Machine-learning estimates, not calculations

When a film of cobalt monosilicide (111) on scandium diboride (0001) is calculated with ML-r²SCAN+rVV10, the work of separation is 4.7 J m-2.